Wherever a method is named below, the value is a machine-learned estimate of what it would give, not a calculation or measurement. Some random noise has been added.

Modelling an arsenic-for-silicon substitution paired with the aluminum interstitial in zinc-blende SiGe (ordered alloy) with ML-predicted DFT-HSE06, one finds that the pairing energy (> 0 is attractive) for neutral defects is about 0.3 eV.
ML-predicted DFT-HSE06 puts the binding energy E_b (energy released on pairing) for neutral pair from neutral constituents for interstitial Nb next to interstitial Ni in diamond cubic Si (Fd-3m) at about 0.91 eV.
For Ru on Ge's site next to interstitial Ta in zinc-blende SiGe (F-43m, an ordered alloy), the pair binding energy (positive if bound) for neutral defects expected from ML-predicted DFT-HSE06 is about 1.9 eV.
Question: For a complex of an interstitial platinum atom and an interstitial tungsten atom in diamond cubic Si, what is the association energy for neutral pair from neutral constituents (> 0 is attractive) in ML-predicted DFT-HSE06? Answer: 1.4 eV.
The ML-predicted DFT-HSE06 interstitial-to-cluster binding energy for diamond cubic silicon (Fd-3m, No. 227) containing the copper interstitial attached to a cluster of one Zn substituted next to a vacancy (remark: all defects neutral) is about 3.42 eV.
What does ML-predicted DFT-HSE06 give for the complex binding energy for neutral pair from neutral constituents (energy cost of separating the pair) of a nearest-neighbor Ga_Si–Au_Si pair in zinc-blende Si0.5Ge0.5 (#216, ordered arrangement of the alloy atoms)? 0.7 eV.
According to ML-predicted DFT-HSE06, the stepwise interstitial binding energy for the Sc_i defect trapped by a vacancy whose nearest neighbours include three Mg in diamond cubic elemental silicon (remark: all defects neutral) equals 2.2 eV.
For a complex of Zr at an interstitial site and substitutional Re on the Si site in zinc blende SiGe (atomically ordered alloy), the ML-predicted DFT-HSE06 binding energy (positive if they attract) (between neutral defects) is 2.22 eV.
The predicted total complex binding energy (summed formation energies of the neutral constituents minus that of the neutral cluster) for a vacancy with two Sb and one C on neighbouring lattice sites in diamond-cubic Ge (Fd-3m), using ML-predicted DFT-HSE06, is about 2.98 eV.
Our ML-predicted DFT-HSE06 estimate of the pair binding energy for neutral pair from neutral constituents (energy cost of separating the pair) for Mn on Si's site next to O on Si's site in diamond cubic Si (Fd-3m) is 1.8 eV.
The ML-predicted DFT-HSE06 value of the binding energy (> 0 is attractive) for neutral defects for the Pd<sub>i</sub>-Cl<sub>Si</sub> associate in Si-I is 1.9 eV.
With exchange and correlation described by ML-predicted DFT-HSE06, the trapping energy (energy released when the neutral cluster binds one more neutral interstitial) for copper at an interstitial site added to a vacant site bordered by four C in substitutional positions in diamond-cubic germanium is about 2.82 eV.
The association energy for neutral defects (energy released on pairing) obtained with ML-predicted DFT-HSE06 for the aluminum-vacancy pair (Al_Si–V_Si) in zincblende Si0.5Ge0.5 (an ordered alloy) is about 0.6 eV.
